Ag alloyed with I (T = 600 K) | ML-r2SCAN | GB segregation free energy -0.63 eV
SbAsO4 [P21/c] | ML-DD-r2SCANH with spin-orbit coupling | estimated Eg 5.43 eV